Learned estimates of DFT results for real and hypothetical materials.

Formula	Space group	Theory	Remark	Highest zone-center phonon frequency [cm⁻¹]
H8 Mg1 Mn3	C222	ML-r2SCAN+U	without LO-TO splitting	1747